trigonal Sc2RuZn6 (P-3m1, trigonal) | ML-DFT-r2SCAN | imaginary part of the interband dielectric function at 0.5 eV: 85